Estimates for ideal, clean interfaces

Compound; Functional; Remark; Interfacial work of separation [J/m²]
tetragonal TaAs (103) grown on orthorhombic Ag2BaSnS4 (010); ML-predicted r2SCAN+rVV10; this method failed a lab check: work of separation; 0.79
NiAl(110) on B2O3(01−11) (trigonal boria structure); ML-predicted r2SCAN+rVV10; this method failed a lab check: a work of adhesion's change between two substrates; 0.54